According to ML-HSE06, triclinic C4H6ON2S2 (P-1) has an ε_∞ of 3.04.
According to ML-r²SCAN, orthorhombic magnesium dititanate (Cmcm) has a κ_L (avg., isotopically pure, 300 K, r2SCAN-BTE) of 8.8 W/mK.
At the ML-r²SCAN level, rhombohedral Si2TiN4 (R3m) shows a predicted bandgap of 0.97 eV.
According to ML-r²SCAN+rVV10 with HSE06 band edges, Br substituting for O in orthorhombic ZnMnWO6 (P21212) (remark: further charges may be stable) has a (+1/0) charge transition level above the VBM of 2.74 eV.
At the ML-r²SCAN with HSE06 band edges level, a TaRh3 contact on GaSb(001) (remark: this method failed a lab check) shows an electron Schottky barrier of 0.48 eV.
At the ML-r²SCAN level, orthorhombic La2SO6 (Ibam) (remark: without LO-TO splitting) shows a highest phonon wavenumber at q = 0 (without LO–TO splitting) of 1077 1/cm.
At the ML-r²SCAN+rVV10 level, the Os(0001)–S-terminated Ti2SC(0001) interface (remark: this method failed a lab check) shows a work of separation W_sep of 2.41 J/m2.
At the ML-r²SCAN level, SnGe3F16 (P6322) shows a static k value of 5.18.